Calculated results with some random noise added

At the approximate hybrid DFT (HSE06) level, Y on the Hf site adjacent to H in an interstitial position in HfO₂ (Pca2₁) shows a complex binding energy for (Y_Hf-Hᵢ)′′ from Y_Hf′ + Hᵢ′ (energy cost of separating the pair) of 0.25 eV.